Estimates, from a fitted model

Columns: ML-estimated energy gap [electron volts]; ML-estimated average volume per atom [Å³]; ML-estimated ion-clamped dielectric constant
La$_{3}$FeO$_{6}$: 3.1, 15.41, 4.2
HfS5: 1.5, 22.2, 6.2
BiCsS$_{2}$O$_{8}$: 4.1, 15.70, 3.1
Te$_{0.4}$O$_{0.6}$Pb$_{2}$Se: 0.49, 26.9, 19
Y$_{7}$CsS$_{11}$: 2.3, 25.5, 5.4
Cmc2$_{1}$ EuBa$_{2}$SbTe$_{5}$: 1.0, 36.8, 9
Na3Mo0.08Ti0.92Cl6: 2.0, 23.8, 2.7
Ba3La3Bi5O15: 2.7, 17.37, 5.3
P-43n Ba4SnP4: 1.0, 32.1, 8
Pt$_{6}$Be$_{3}$Cs$_{4}$S$_{11}$: 1.9, 24.1, 5.6
Na2ZnIn6Si7O25: 5.0, 12.05, 3.0
Lu(AuS2)3: 1.4, 21.9, 9
MnCd(GeN2)2: 2.2, 12.62, 5.6
C2/m NdCrO$_{0.99}$S$_{0.01}$Se$_{2}$: 0.73, 18.23, 10
CuTbBaS$_{3}$: 2.3, 23.2, 5.8
Hf2CeIrO8: 1.8, 12.05, 5.6
CsY2Ag3Te5: 1.3, 31.1, 8.0
Sc$_{2}$O$_{2.82}$S$_{0.18}$: 4.9, 12.06, 4.3
Ni0.95Ca0.05O: 3.7, 9.29, 5.2
AlAs$_{0.03}$Sb$_{0.97}$: 1.6, 28.8, 10
MgNa$_{2}$Ge$_{3}$S$_{8}$: 3.0, 23.0, 4.5
Zn$_{4}$K$_{10}$Ge$_{4}$O$_{17}$: 4.4, 15.99, 2.7
NiTa$_{2}$O$_{5}$: 2.4, 11.80, 5.5
Sr2ZnBr0.4Cl1.6O2: 3.7, 18.68, 3.4